{"formula": "film of hexagonal Be (0001) on cubic CrN (100)", "xc": "ML-r2SCAN+rVV10", "remark": "this method failed a lab check", "ideal work of separation [J/m^2]": 1.99}
{"formula": "MgZrO2(OH)2", "sg": "C2/m, #12", "case": "(1 0 0)-oriented surface", "xc": "ML-r2SCAN+rVV10", "ionization energy [eV]": 5.98}
{"formula": "film of cubic ScF3 (110) on zinc-blende AlSb (110)", "xc": "ML-r2SCAN+rVV10 with HSE06 band edges", "valence band offset (film relative to the substrate) [eV]": -6.57}
{"formula": "CdPt3O7", "sg": "R-3, #148", "xc": "ML-r2SCAN", "remark": "without LO-TO splitting", "top zone-centre optical mode [cm^-1]": 640}
{"formula": "C10H16I2N4", "sg": "C2/c, #15", "xc": "ML-r2SCAN+rVV10", "ΔEf [eV atom⁻¹]": -0.11}
{"formula": "CaSc2HfO6", "sg": "R3, #146", "case": "Dy dopant on a Ca site, at the allowed chemical potentials that minimize its formation energy", "xc": "ML-r2SCAN with HSE06 band edges", "remark": "further charges may be stable", "energy of defect formation with the Fermi level at the gap centre [eV]": -1.49}
{"formula": "HfGeO4", "sg": "I4_1/amd, #141", "xc": "ML-GW (G0W0@r2SCAN)", "estimated band gap [eV]": 6.97}
{"formula": "AlTiNS2", "sg": "Cm, #8", "case": "(0 0 1)-oriented surface", "xc": "ML-RPBE", "H adsorption energy (RPBE) [eV]": 0.20}
{"formula": "Ti3Al3C5", "sg": "P6_3/mmc, #194", "xc": "ML-r2SCAN", "ΔEf [eV atom⁻¹]": -0.60}
{"formula": "MnSb2S4", "sg": "Pnma", "case": "at 300 K", "xc": "ML-r2SCAN", "lattice thermal conductivity without isotope scattering [W m-1 K-1]": 1.24}
{"formula": "amorphous Hf0.47Ge0.28Al0.25O1.23N0.43", "xc": "ML-r2SCAN", "remark": "a learned potential made the glass", "total dielectric constant (electronic + ionic)": 15.2}
{"formula": "Mg2Si2Sn2Se7", "sg": "P1, #1", "case": "vacant Mg site", "xc": "ML-HSE06", "remark": "further charges may be stable", "charge-state transition level (0/-) referenced to the VBM [eV]": 0.22}